According to ML-r2SCAN, rhombohedral Zr-Ta-V-Pt compound ZrTaV<sub>3</sub>Pt<sub>4</sub> [R-3m] (remark: probably metallic, and in good metals electrons carry most of the heat) has a minimum lattice contribution to the thermal conductivity of 0.9 W m-1 K-1.

At the ML-r2SCAN level, tetragonal Ni<sub>4</sub>Ca<sub>2</sub>GeSi<sub>3</sub> [P-4m2] (remark: probably metallic, and in good metals electrons carry most of the heat) shows a minimum lattice contribution to the thermal conductivity of 1.1 W m-1 K-1.